Rough figures, taken from calculations and perturbed at random

approximate HSE predicts that diffusion of Zn-site Ti via Zn vacancies in zinc-blende ZnSe [F-43m] (neutral) has a three-dimensional migration energy of 1.28 eV.

approximate r²SCAN predicts that O_i migration in hexagonal boron nitride [P63/mmc] (neutral) has a migration energy for two-dimensional diffusion in the (0 0 1) plane of 0.62 eV.

approximate r²SCAN gives Te migration by the vacancy mechanism in BAs [F-43m] (zinc-blende, on As's site, paired with a vacancy of As, charge -2) (remark: In r2SCAN the search met a form with two or more host atoms on other elements' sites, 8.0 eV under the path's top; The r2SCAN search in 64 sites also met a path whose top is at only about 7.8 eV; The program warned of excitonic_instability at the lowest form or on the highest hop, so an electronic state may not be the lowest) a three-dimensional migration energy of 8.98 eV.

approximate r²SCAN gives diffusion of Ti-site La via Ti vacancies in rutile titanium dioxide [P42/mnm] (-5 charge state) (remark: The guest and the vacancy have formal charges of one sign, so they may repel, and be kept together only by the definition) a three-dimensional migration energy of 1.36 eV.

approximate r²SCAN gives Cl_i migration in α-quartz germanium dioxide [P3121] (-1 charge state) an Em along [0 0 1] of 0.08 eV.

approximate HSE gives diffusion of Hf-site Al via Hf vacancies in polar orthorhombic hafnium oxide [Pca21] (-5 charge state) (remark: The guest and the vacancy have formal charges of one sign, so they may repel, and be kept together only by the definition) an Em along [0 0 1] of 2.46 eV.

approximate r²SCAN predicts that diffusion of Si-site O via Si vacancies in diamond-cubic silicon [Fd-3m] (neutral, unpaired electrons: 2) (remark: If the spin changes on the way, to 0 unpaired electrons, the barrier in r2SCAN could be as low as 1.97 eV; If the spin changes on the way, to 0 unpaired electrons, the barrier in HSE06 could be as low as 2.16 eV; In r2SCAN, in the smaller cell, this record's own spin lies at only 1.89 eV at the highest saddle of the path with 0 unpaired electrons) has a three-dimensional migration energy of 2.48 eV.

approximate r²SCAN gives Ge_i migration in bulk 2H-tungsten disulfide [P63/mmc] (+2 charge state) (remark: r2SCAN's barrier changed by -0.18 eV from the smaller supercell to the larger, so it may not be converged in the cell's size) a migration energy for two-dimensional diffusion in the (0 0 1) plane of 1.31 eV.

approximate HSE gives C migration by the interstitial mechanism in ZrO2 [P21/c] (monoclinic, charge +4) an Em along [0 0 1] of 0.19 eV.

approximate r²SCAN gives He_i migration in ordered zinc-blende SiGe [F-43m] (neutral) a three-dimensional migration energy of 0.58 eV.

approximate r²SCAN gives O migration by the interstitial mechanism in Cu [Fm-3m] (fcc) a three-dimensional migration energy of 0.54 eV.

approximate r²SCAN predicts that Fe_i migration in orthorhombic disilicon dinitride oxide [Cmc21] (+2 charge state, unpaired electrons: 4) has an Em along [0 0 1] of 0.32 eV.